Machine-learning estimates, not calculations

Compound, Space group, Case, Functional, Result
4H-SiC, P63mc, V_C defect and P at a site normally held by C on neighbouring sites, ML-estimated HSE06, binding energy (positive if they attract) (P_C(+1) + v_C(0) → P_C–v_C(+1)) 0.73 eV
monoclinic ZrO2, -, Ge on Zr's site next to In on Zr's site, ML-HSE06, "binding energy, neutral complex from neutral partners 0.47 eV"
wurtzite GaN, -, Fe on Ga's site next to interstitial O, surrogate HSE06, charge-conserving binding energy for Fe_Ga(0) + O_i(+1) → Fe_Ga–O_i(+1) 0.45 eV
bulk hexagonal BN, -, 1NN complex of substitutional B on the N site with a single Sr atom replacing B, ML-estimated HSE06, charge-conserving binding energy for B_N(-2) + Sr_B(-1) → B_N–Sr_B(-3) -0.61 eV